Approximate values: calculated results with some random noise added.

For the lowest energy found relative to the nearest pair (charge -2, 4.24 Å apart) of the N_O-Al_Ti associate in anatase (titanium dioxide), approximate r2SCAN meta-GGA yields about -0.35 eV.
For a system consisting of the Hf_Al-F_O associate in theta-alumina (C2/m), the approximate r2SCAN meta-GGA lowest energy found relative to the nearest pair (charge +2, 3.58 Å apart) is about -0.44 eV.
The value we adopt for the approximate r2SCAN meta-GGA lowest energy found relative to the nearest pair (charge -2, 5.37 Å apart) of the N_O-N_O associate in rhombohedral lanthanum aluminate (R-3c) is 0.1 eV.
Here the lowest energy found relative to the nearest pair (charge -2, 4.6 Å apart) for the Mo_W-C_S associate in tungstenite (tungsten disulfide) (P6_3/mmc) is given by approximate r2SCAN meta-GGA as about -0.07 eV.
With the approximate r2SCAN meta-GGA functional, the lowest energy found relative to the nearest pair (charge 0, 3.56 Å apart) for the P_Si-N_O associate in zircon (ZrSiO4) works out to about 0.82 eV.
For the V_Zn-V_O associate in zinc oxide (ZnO), the approximate r2SCAN meta-GGA lowest energy found relative to the nearest pair (charge 0, 3.23 Å apart) is about 0.97 eV.
When the Si_Sb-Be_Ga associate in gallium antimonide (GaSb) is treated with approximate r2SCAN meta-GGA, the lowest energy found relative to the nearest pair (charge -2, 5.09 Å apart) is about -0.37 eV.
